Estimates, from a fitted model

For each compound: ML-estimated formation energy [eV/atom]; ML-estimated linear thermal expansion coefficient [10⁻⁶/K]; ML-estimated temperature of fusion [kelvins]; ML-estimated compression modulus [GPa]; ML-estimated volume per atom [Å³]
DyOF = -4.2, 12.6, 2429, 140, 13.18
InPd$_2$ = -0.58, 14.9, 1469, 140, 16.10
Cs$_3$Ge$_{0.8}$Si$_{0.2}$F$_7$ = -3.0, 28.5, 826, 25, 20.1
ScAgTe$_2$ = -0.9, 15.6, 1322, 47, 26.8
CuRu = 0.17, 10.3, 1521, 210, 12.82
Nb$_3$Ag$_4$Sb$_6$Se$_{12}$ = -0.43, 15.0, 944, 34, 25.5
BiSeCl (bismuth selenochloride) = -0.67, 20.4, 804, 30, 27.4
Sr2GeO3 = -2.6, 12.5, 1557, 74, 16.73
Si$_4$F$_5$ = -2.1, 19.6, 549, 20, 16.43
YbGe$_3$ = -0.45, 16.1, 1107, 75, 19.58
CsAuI$_4$ [#14] = -0.66, 38.3, 635, 11, 42.5
Sn$_4$Ti$_3$ = -0.41, 12.9, 1460, 100, 20.4
Rb$_3$Hg$_2$Br$_7$ = -1.3, 37.3, 616, 14, 36.0
Cr$_2$SnS$_4$ = -0.76, 10.2, 1357, 66, 18.88
Ca$_3$Pr = -0.02, 20.5, 996, 20, 41.2
EuGe$_2$BiRuO$_7$ = -1.9, 7.7, 1396, 90, 14.54
CoCl (cobalt monochloride) = -0.71, 22.9, 866, 30, 18.67
OsGe$_2$ (osmium digermanide) = -0.10, 9.3, 1553, 190, 15.52
SrP$_6$ = -0.43, 12.7, 1030, 33, 22.2
ZrGaPd$_2$ = -0.78, 14.3, 1574, 140, 16.24
Zr$_{0.02}$Ta$_{0.98}$Ga$_3$ = -0.22, 11.4, 1531, 130, 15.88
Be$_{13}$V = -0.11, 9.3, 1791, 130, 8.46
Co$_4$ZnNiO$_8$ = -1.4, 9.1, 1804, 220, 9.59
EuO2 = -2.9, 11.7, 2088, 170, 13.14
CaHf$_2$ = 0.00, 10.8, 1661, 58, 27.0
Be$_{13}$Zn [#226] = -0.04, 10.5, 1571, 110, 8.62
RbCa2ScSiO6 = -3.3, 9.2, 1949, 100, 13.87
Yb$_3$Ta$_4$P$_3$O$_{22}$ = -3.2, 5.0, 1956, 120, 12.82
P$_4$N$_3$Br$_{11}$ = -0.43, 31.3, 360, 10, 29.5
Sc2ZnCrB2O10 = -2.8, 7.0, 1490, 130, 10.93
Si2As2O [Cmc21] = -0.8, 7.7, 1238, 37, 20.2
Ba$_{14}$Si$_{19}$ = -0.52, 14.3, 1340, 34, 30.3